Surrogate-model predictions

Within ML-estimated r2SCAN+rVV10, a SrTl (111)/Ta2Ni (110) junction is found to have a work of separation of 2.56 J/m².

a PtTe2 (0001)/Ta3N5 (001) junction was studied in ML-estimated r2SCAN+rVV10 (remark: this method failed a lab check: work of separation), where its work of separation equals 0.69 J/m².

a LaTe (100)/NbGa3 (101) junction was studied in ML-estimated r2SCAN+rVV10, where its work of separation equals 1.51 J/m².

Within ML-estimated r2SCAN+rVV10, a RuAl (110) coating on Sc-terminated ScB2 (0001) (remark: this method has passed no lab check, and failed one on pairs that react) is found to have a work of separation of 3.94 J/m².

Within ML-estimated r2SCAN+rVV10, a Co2Si (100)/Ni5Ge3 (110) junction is found to have a work of separation of 4.29 J/m².

Within ML-estimated r2SCAN+rVV10, a LaBi (100)/Ni2In3 (01-11) junction is found to have a work of separation of 1.19 J/m².

a body-centered cubic W (110)/KTaO3 (110) junction was studied in ML-estimated r2SCAN+rVV10 (remark: this method failed a lab check: work of separation), where its work of separation equals 1.79 J/m².

a Ru7B3 (11-20)/Ti2GaN (0001) junction was studied in ML-estimated r2SCAN+rVV10, where its work of separation equals 5.88 J/m².

Within ML-estimated r2SCAN+rVV10, an InTe (100)/TaNi2 (001) junction is found to have a work of separation of 2.34 J/m².

Within ML-estimated r2SCAN+rVV10, Ibam SiSe2(010) on R-3m CuCrO2(1-102) is found to have a work of separation of 0.46 J/m².

a LaCuOSe (101)/CuGaS2 (110) junction was studied in ML-estimated r2SCAN+rVV10, where its work of separation equals 0.57 J/m².

Within ML-estimated r2SCAN+rVV10, P63/mmc Os(10-10) on P41212 TeO2(101) (remark: this method failed a lab check: work of separation) is found to have a work of separation of 1.51 J/m².